Learned estimates of DFT results

| formula | symmetry | theory | sunlight absorbed by an opaque piece [%] |
|---|---|---|---|
| orthorhombic Co3AgRh2Se2S6 | Pnma | ML-r2SCAN | 54.6 |
| hexagonal SrAuGe | P-62m | ML-r2SCAN | 49.4 |